Rough figures, taken from calculations and perturbed at random

With approximate HSE06 hybrid DFT, we obtain for oxygen at an interstitial site adjacent to oxygen on the carbon site in 4H-silicon carbide an association energy for neutral defects (positive means attraction) of 4.74 eV.